Estimates, from a fitted model

ML-estimated lattice parameter a [Å]
Fm-3m Cl6Cs2GeLi, 9.93
Fm-3m ZrTaTiSn3, 6.020
R-3 Er7FeI12, 12.80
Pm-3m Ca3Li0.23Pb0.77N, 5.600
I-43d Ca2.89Ho1.11Bi3, 8.78
P-62m Ge1.19Zr4.76Fe0.85Te2.2, 8.45
I4mm Ba0.97Sr0.03PtSi3, 4.420
P-62m CaEuP2, 6.51
F-43m CdTe0.85S0.15, 6.84
Fm-3m PbPt2Tm, 5.622
P63/mmc Ca2Sb2Zn, 5.548
R-3m Pd3Tl2, 6.39
P63mc SiC0.94N0.06, 3.492
Im-3m B18C34Ca33Ru13, 5.923
P-62m PbPrRu, 7.48
P6/mmm LaNi4.6Fe0.4, 5.186
R-3c LaCo0.88Ni0.12O3, 5.410
P63/mmc Ce0.32La0.68CrGe3, 7.00
I4/mcm IrSc6, 8.62
Fm-3m Sr0.29Cd0.71F2, 5.785
F-43m Sm4CoH, 12.27
Fd-3m ScPt2, 7.70
R3 B3CaH12K, 7.72
P63/mmc V0.37Nb1.63SC, 3.256
I4/mmm ScAl2Co2, 3.811
P6422 Pt0.01Zr0.99Si2, 4.743
P-3m1 Au3CuS2, 5.857
P213 ORuS, 5.421
I41/amd O4SeSi, 7.44
P63/mcm Al3GaTi5, 8.04
F-43m AgTe3Al2I, 7.04
P6/mmm YGa1.63Al0.37, 4.346